Machine-learning estimates, not calculations

{"compound": "Pm-3n Nb3Au(111) on P-3m1 PtSe2(0001)", "method": "ML-predicted r2SCAN+rVV10", "work of separation [J/m2]": 2.6}
{"compound": "F-43m LiZnP(110) on Pnma LaGaO3(100)", "method": "ML-predicted r2SCAN+rVV10", "work of separation [J/m2]": 1.6}
{"compound": "P4/mmm FePd (001) covered by Pnma ZrGe (110)", "method": "ML-predicted r2SCAN+rVV10", "work of separation [J/m2]": 3.3}
{"compound": "Fm-3m GeTe (111) covered by P6₃/m Ti₃Se₄ (11-20)", "method": "ML-predicted r2SCAN+rVV10", "remark": "this method failed a lab check: work of separation", "work of separation [J/m2]": 0.4}